Estimated by a model fitted to DFT

We ran surrogate r²SCAN+rVV10 on Ba2HfS4(110) covered by MoP(0001) (remark: this method failed a lab check: work of separation) and found that its interface separation energy is 2.3 J m-2.
When I222 Ag2BaSnS4(010) on Cmcm MgTi2O5(001) is calculated with surrogate r²SCAN+rVV10, the interface separation energy is 0.4 J m-2.
We ran surrogate r²SCAN+rVV10 on TiH2(101) covered by FePt(101) and found that its interface separation energy is 3 J m-2.
When ZnGeAs2(100) covered by OsP2(101) is calculated with surrogate r²SCAN+rVV10, the interface separation energy is 1.7 J m-2.
When hexagonal C(0001) covered by Mo3B2(110) is calculated with surrogate r²SCAN+rVV10, the interface separation energy is 1 J m-2.
When Rb2Se(110) covered by Bi2Al4O9(100) is calculated with surrogate r²SCAN+rVV10, the interface separation energy is 0.8 J m-2.
When I4/mmm TiH2(112) on P4/mmm PdHg(110) is calculated with surrogate r²SCAN+rVV10, the interface separation energy is 1.9 J m-2.
When Nb3Si2(111) covered by Hf5Te4(110) is calculated with surrogate r²SCAN+rVV10, the interface separation energy is 2.3 J m-2.
We ran surrogate r²SCAN+rVV10 on W-terminated WC(0001) (tungsten carbide type) covered by Ta(110) (remark: this method has passed no lab check, and failed one on pairs that react) and found that its work of interfacial separation per unit area is 5.6 J m-2.
We ran surrogate r²SCAN+rVV10 on Pt(111) covered by Ta5Si3(110) and found that its interface separation energy is 5.6 J m-2.
When K2HgO2(110) covered by MoP2(010) is calculated with surrogate r²SCAN+rVV10 (remark: this method failed a lab check: work of separation), the interface separation energy is 0.4 J m-2.
We ran surrogate r²SCAN+rVV10 on Cs2ZrCl6(110) covered by ferroelectric orthorhombic ZrO2(110) and found that its interface separation energy is 0.4 J m-2.
We ran surrogate r²SCAN+rVV10 on PbF4(001) covered by YGa2(0001) (remark: this method failed a lab check: work of separation) and found that its interface separation energy is 9.3 J m-2.
When ZnCl2(100) covered by Sc3InN(100) is calculated with surrogate r²SCAN+rVV10 (remark: this method failed a lab check: work of separation), the interface separation energy is 1.5 J m-2.
When VN(100) covered by FeNi3(111) is calculated with surrogate r²SCAN+rVV10, the interface separation energy is 2.7 J m-2.
We ran surrogate r²SCAN+rVV10 on VIr3(100) covered by YB2(10-10) and found that its interface separation energy is 6.1 J m-2.
We ran surrogate r²SCAN+rVV10 on TaSi2(0001) covered by TaO2(100) and found that its interface separation energy is 2.1 J m-2.
We ran surrogate r²SCAN+rVV10 on LiPd(0001) covered by Ti3O(0001) and found that its interface separation energy is 4.6 J m-2.
We ran surrogate r²SCAN+rVV10 on I4/mmm Pa(101) on Pm-3m FeRh(110) and found that its interface separation energy is 4.1 J m-2.
We ran surrogate r²SCAN+rVV10 on Mg(10-10) covered by HfMo2(111) and found that its interface separation energy is 3.4 J m-2.
We ran surrogate r²SCAN+rVV10 on Cr3C2(100) covered by NbGa3(001) and found that its interface separation energy is 4 J m-2.
We ran surrogate r²SCAN+rVV10 on Nb3Te4(10-10) covered by TaRu(101) and found that its interface separation energy is 2 J m-2.
We ran surrogate r²SCAN+rVV10 on Pd4Se(001) covered by fcc Co(100) and found that its interface separation energy is 3.4 J m-2.
When Si-terminated Mo5Si3(110) (W5Si3 type) covered by Na(110) is calculated with surrogate r²SCAN+rVV10 (remark: this method has passed no lab check, and failed one on pairs that react), the work of interfacial separation per unit area is 1.3 J m-2.
We ran surrogate r²SCAN+rVV10 on Sb2Te(0001) covered by Ti6O(0001) and found that its interface separation energy is 2 J m-2.
When P4132 Mo3Al2C(100) on Fd-3m LiZn(100) is calculated with surrogate r²SCAN+rVV10, the interface separation energy is 3.1 J m-2.
We ran surrogate r²SCAN+rVV10 on P42/nmc HfO2(100) on Cmc21 Zn2PN3(100) and found that its interface separation energy is 1.6 J m-2.
We ran surrogate r²SCAN+rVV10 on tetragonal PbTiO3(210) covered by TaN(10-10) (P-6m2) (remark: this method failed a lab check: work of separation) and found that its interface separation energy is 1.4 J m-2.
When KZnF3(100) covered by RuS2(100) is calculated with surrogate r²SCAN+rVV10, the interface separation energy is 0.8 J m-2.
When IrF3(01-12) covered by Al(100) is calculated with surrogate r²SCAN+rVV10 (remark: this method failed a lab check: work of separation), the interface separation energy is 2.3 J m-2.
We ran surrogate r²SCAN+rVV10 on KBr(100) covered by Ta2C(0001) (remark: this method failed a lab check: work of separation) and found that its interface separation energy is 0.4 J m-2.
We ran surrogate r²SCAN+rVV10 on FePt(001) covered by ZrNi3(10-10) and found that its interface separation energy is 4.7 J m-2.